{"formula": "monoclinic La7Y7Sc14Mn17Si30C4", "sg": "Pm, No. 6", "xc": "ML-r2SCAN", "shear modulus μ [GPa]": 71}